Estimated by a model fitted to DFT

{"formula": "baddeleyite-type HfO2", "case": "O in place of one Hf atom paired with Si substituting for Hf", "xc": "ML-HSE06", "remark": "shallow levels aren't counted", "+3/+2 level relative to the VBM [eV]": 0.29}
{"formula": "4H-SiC", "case": "complex of a S_C substitution and a S atom occupying a Si site", "xc": "ML-estimated HSE06", "binding energy for S_C(+2) + S_Si(+2) → S_C–S_Si(+4) [eV]": -2.18}